Approximate values from a learned model for materials that may not exist

Formula & Space group & Case & Theory & Remark & Result \\
\hline
Li4Al3Ge3O12I & P-43n & - & ML-HSE & - & electronic permittivity 2.6 \\
strontium calcium magnesium telluride Sr$_{5}$Ca$_{4}$MgTe$_{10}$ & R$\bar{3}$m & calcium vacancy, under the most favorable growth conditions for the defect & ML-r²SCAN+rVV10 with HSE06 band edges & further charges may be stable & formation energy with Fermi level in mid gap 0.7 eV \\
MgCu$_{2}$/indium phosphide (001) stack & - & - & ML-r²SCAN with HSE06 band edges & this method failed a lab check & electron barrier 0.2 eV \\
V-Co-Pt compound VCo$_{4}$Pt & P6/mmm & - & ML-r²SCAN & - & plasma energy in r2SCAN 4.1 eV \\